Estimated by a model fitted to DFT

We ran ML-predicted r2SCAN+rVV10 on orthorhombic Hf3AlN(001) on an orthorhombic Cu3Al(100) substrate and found that its work of separation is 3.06 J/m².

We ran ML-predicted r2SCAN+rVV10 on cubic YB12(100) on a cubic KF(100) substrate (remark: this method failed a lab check: work of separation) and found that its work of separation is 0.52 J/m².

When β-silicon nitride-structured Si3N4(0001) covered by Mg(0001) is calculated with ML-predicted r2SCAN+rVV10 (remark: this method failed its lab check), the work of separation is 1.86 J/m².

When trigonal IrGe4(10-10) on an orthorhombic NiSi(011) substrate is calculated with ML-predicted r2SCAN+rVV10, the work of separation is 2.29 J/m².

When P4/mmm CuAu(001) on Pmmn Cu3Sn(100) is calculated with ML-predicted r2SCAN+rVV10, the work of separation is 2.86 J/m².

When cubic Ag(100) on a cubic BaMoO3(100) substrate is calculated with ML-predicted r2SCAN+rVV10, the work of separation is 1.41 J/m².

We ran ML-predicted r2SCAN+rVV10 on cubic ThSe(100) on a cubic ZnRh2O4(100) substrate (remark: this method failed a lab check: work of separation) and found that its work of separation is 5.05 J/m².

We ran ML-predicted r2SCAN+rVV10 on rhombohedral Ba3V2O8(0001) on a cubic Cu2O(111) substrate and found that its work of separation is 1 J/m².